Surrogate-model predictions

4H-silicon carbide, C–Au defect pair (C_{i}–Au_{C}) by estimated HSE (remark: shallow levels aren't counted) -> E_c − ε(−/0) 1.18 eV